Machine-learning estimates for possibly hypothetical materials

Formula	Symmetry	Theory	Result
Ta2Mg2Zn	P4/mbm, #127	ML-DFT (r2SCAN)	intraband plasma frequency 3.4 eV
Mg2Ir5SnB2	P4/mbm, #127	ML-DFT (r2SCAN)	intraband plasma frequency 3.6 eV
AsWPd6	P4/mmm, #123	ML-DFT (r2SCAN)	intraband plasma frequency 3.6 eV
V12Sn2Ge4C3S3	P-3m1, #164	ML-DFT (r2SCAN)	intraband plasma frequency 2.6 eV
Ca2Pm3Cu7	P-62m, #189	ML-DFT (r2SCAN)	intraband plasma frequency 3.4 eV
TiRuPdNi	P4mm, #99	ML-DFT (r2SCAN)	intraband plasma frequency 4.4 eV
Ba9Hg2GePd24	P-1, #2	ML-DFT (r2SCAN)	intraband plasma frequency 1.9 eV
NbNiIrGa	I-4m2	ML-DFT (r2SCAN)	intraband plasma frequency 1.7 eV
KNaIr2Pt2O12	P-3m1, #164	ML-DFT (r2SCAN)	r2SCAN plasma frequency 1.1 eV
La3Sc4Ga11FeIr7	Pmm2, #25	ML-DFT (r2SCAN)	intraband plasma frequency 2.6 eV
Ba8Ag2As	C2/m, #12	ML-DFT (r2SCAN)	intraband plasma frequency 1.3 eV
Rh5Si3	I4/mcm	ML-DFT (r2SCAN)	intraband plasma frequency 2.9 eV